Surrogate-model predictions

formula, symmetry, system, theory, remark, result
hafnium zirconate, "Pc, monoclinic", "W_Hf–Al_Hf, an ordered alloy", surrogate HSE06, shallow levels aren't counted, transition level above valence band (+1/0) 3.36 eV
2H-WSe2, P63/mmc, Ca on W's site next to Cd on W's site, surrogate HSE06, shallow levels aren't counted, transition level above valence band (0/-1) 0.58 eV
zinc telluride, -, pair made of a vanadium interstitial defect and a Cu interstitial defect, ML-predicted HSE06, -, binding energy (positive if they attract) (Cu_i(+1) + vanadium_i(0) → Cu_i–vanadium_i(+1)) 0.39 eV
anatase titanium(IV) oxide, -, Nb_Ti–Fe_Ti, ML-predicted HSE06, -, binding energy (positive if they attract) (Fe_Ti(+1) + Nb_Ti(+1) → Fe_Ti–Nb_Ti(+2)) -0.02 eV
α-SnO, P4/nmm, Na on Sn's site next to interstitial F, ML-estimated HSE06, -, binding energy (positive if they attract) (Fermi level at the conduction band's bottom) 0.29 eV
gallium monoarsenide, -, Sr_Ga–As_Ga, surrogate HSE06, -, binding energy (positive if they attract) (Fermi level at the valence band's top) 0.69 eV
tungstenite (tungsten(IV) sulfide), "P6₃/mmc, hexagonal", Re_W–La_W, ML-HSE06, -, binding energy (positive if they attract) (between neutral defects) 1.48 eV
rhombohedral LaAlO3, R-3c, Ge on Al's site next to interstitial Mn, surrogate HSE06, shallow levels aren't counted, transition level below conduction band (+2/+1) 1.88 eV
wurtzite AlN, P63mc, Ag on Al's site next to Hf on Al's site, ML-predicted HSE06, shallow levels aren't counted, transition level above valence band (+1/0) 0.73 eV
h-BN, #194, zinc substituting for boron complexed with indium substituting for boron, ML-HSE06, shallow levels aren't counted, transition level above valence band (0/-1) 2.05 eV
4H-carborundum, -, V_Si–Si_C, surrogate HSE06, shallow levels aren't counted, transition level above valence band (+2/+1) 0.34 eV
α-aluminum(III) oxide, -, Cuᵢ–Ti_Al, estimated HSE06, -, binding energy (positive if they attract) (Ti_Al(+1) + Cu_i(+1) → Ti_Al–Cu_i(+2)) -0.1 eV
baddeleyite (zirconium(IV) oxide), -, Mg_Zr–In_Zr, estimated HSE06, -, binding energy (positive if they attract) (between neutral defects) 0.89 eV
gallium monophosphide, -, "diffusion of the Ta_Ga-V_Ga complex, net charge -4", ML-estimated r2SCAN, -, migration barrier 2.24 eV
zinc-blende SiGe, F-43m, "B on Si's site next to Pt on Ge's site, an ordered alloy", ML-predicted HSE06, shallow levels aren't counted, transition level above valence band (-1/-2) 1.07 eV
elemental silicon, -, pair made of a F interstitial defect and a substitutional vanadium impurity, ML-predicted HSE06, shallow levels aren't counted, transition level below conduction band (0/-1) 0.05 eV
indium gallium zinc oxide, "P2/m, monoclinic", "Lu_Ga–Fe_In, an ordered alloy", estimated HSE06, -, binding energy (positive if they attract) (Fermi level at mid-gap) 0.12 eV
c-diindium trioxide, -, Niᵢ–Fᵢ, surrogate HSE06, -, binding energy (positive if they attract) (F_i(0) + Ni_i(+2) → F_i–Ni_i(+2)) 0.2 eV
α-quartz germanium(IV) oxide, -, N_O–Ca_Ge, ML-HSE06, -, binding energy (positive if they attract) (Ca_Ge(-2) + N_O(0) → Ca_Ge–N_O(-2)) -0.08 eV
C, Fd-3m, Bi on C's site next to S on C's site, ML-HSE06, shallow levels aren't counted, transition level above valence band (0/-1) 4.04 eV
molybdenite (moly disulfide), "P6₃/mmc, hexagonal", Sn_Mo–Re_Mo, ML-predicted HSE06, shallow levels aren't counted, transition level above valence band (0/-1) 0.25 eV
α-quartz silicon(IV) oxide, "P3₂21, trigonal", Naᵢ–Y_Si, ML-estimated HSE06, -, binding energy (positive if they attract) (Y_Si(+1) + Na_i(+1) → Y_Si–Na_i(+2)) 0.02 eV
zinc monoxide, -, Liᵢ–In_Zn, surrogate HSE06, -, binding energy (positive if they attract) (In_Zn(+1) + Li_i(+1) → In_Zn–Li_i(+2)) -0.49 eV
fluorite-type cobalt disilicide, -, diffusion of the Mg_Si-V_Si complex, surrogate r2SCAN, -, migration barrier 1.87 eV